Formula & Space group & Theory & Result \\
\hline
BO5SiY & P31 & ML-HSE & electronic dielectric constant 3.08 \\
ordered K0.5Li0.5Ba0.5Sr0.5H3 & F-43m & ML-r²SCAN & electronic dielectric permittivity εel (r2SCAN meta-GGA) 3.64 \\
BiSc15Ta16O64 (bismuth scandium tantalum oxide) & C2 & ML-r²SCAN & electronic dielectric constant 4.87 \\
CdAl2Te4 (cadmium aluminum telluride) & I-4 & ML-r²SCAN and r²SCAN+rVV10 & electronic dielectric constant 7.15 \\
Nb6V3O11 (niobium vanadium oxide) & C2 & ML-r²SCAN & electronic dielectric permittivity εel (r2SCAN meta-GGA) 11.4 \\
MgZrRh2Sb2 (magnesium zirconium rhodium antimonide) & I-42d & ML-r²SCAN & electronic dielectric constant 16.7 \\
Li3Sr2USe6 (lithium strontium uranium selenide) & C2/m & ML-HSE & electronic dielectric constant 5.53 \\
Pt2ThS4 (platinum thorium sulfide) & I41/a & ML-HSE & electronic dielectric constant 9.2 \\
O4RuSi & P-1 & ML-r²SCAN and HSE06 & electronic dielectric constant 5.71 \\
CsZnSb (cesium zinc antimonide) & P63/mmc & ML-r²SCAN & electronic dielectric permittivity εel (r2SCAN meta-GGA) 9.1 \\
Ca2Ta2O7 (calcium tantalum oxide) & Cmc21 & ML-HSE & electronic dielectric constant 3.92 \\
Cu2WO5 (copper tungsten oxide) & C2/m & ML-HSE & electronic dielectric constant 3.69 \\
Cu2ZnSnO4 & I422 & ML-HSE & electronic dielectric constant 4.58 \\
RbLi2VS4 (rubidium lithium vanadium sulfide) & Ama2 & ML-HSE & electronic dielectric constant 3.85 \\
Ra3Zn2CdFe6Se12 & C2/m & ML-r²SCAN & electronic dielectric permittivity εel (r2SCAN meta-GGA) 7.58 \\
NaF (sodium fluoride) & F-43m & ML-r²SCAN & electronic dielectric permittivity εel (r2SCAN meta-GGA) 1.86 \\
CsIn7S9 (cesium indium sulfide) & Pmmn & ML-HSE & electronic dielectric constant 5.72 \\
La2BeAl2O7 (lanthanum beryllium aluminum oxide) & P-421m & ML-r²SCAN & electronic dielectric permittivity εel (r2SCAN meta-GGA) 3.45 \\
CdO4Sb2 & Pmm2 & ML-r²SCAN & electronic dielectric constant 4.48 \\
CaO6TeZn2 & R3 & ML-r²SCAN and HSE06 & electronic dielectric constant 3.61 \\
Ag2BiCuAl4O12 & P-1 & ML-r²SCAN and HSE06 & electronic dielectric constant 5.88 \\
HLaLiSb & P4/nmm & ML-HSE & electronic dielectric constant 12.6 \\
Cd2Ni3O8Te & P4332 & ML-HSE06, on the structure from r²SCAN+U & electronic dielectric constant 4.13 \\
Bi2CaO16P2V4 & P-3m1 & ML-r²SCAN+U and HSE06 & electronic dielectric constant 4.25 \\